A Mg_Sc center in ScN (Fm-3m) was studied in ML-r2SCAN with HSE06 band edges (remark: further charges may be stable), where its E(0/-1) - E_VBM equals 0.00 eV.